ML-r2SCAN meta-GGA gives rhombohedral Ca14LaAl3Si3B4 [R-3m] a Poisson ratio of 0.206. ML-r2SCAN meta-GGA gives tetragonal SrCaZnB2Ir5 [P4/mbm] a real part of the relative permittivity at 633 nm of 0.8.